# Surrogate-model predictions for real and hypothetical materials (not calculations)

amorphous 91.3SrO-8.7Y₂O₃ (mol%) by ML-r2SCAN+rVV10 (remark: a learned potential made the glass) -> Young's modulus 56 GPa
zirconium niobium oxide ZrNb₂O₇ in #15, (201) surface plane by ML-r2SCAN+rVV10 -> surface energy 1.14 J/m²
zirconium tantalum carbide ZrTa₅C₂ in #99 by ML-DFT (r2SCAN) -> formation energy -0.45 eV per atom
Hf in #194, single palladium impurity atom by ML-DFT (r2SCAN) -> heat of solution from its element -0.31 eV